{"formula": "Si0.38Sr0.37Ta0.25O1.755 glass", "xc": "an ML model of a learned potential", "density ρ [g/cm3]": 4.69}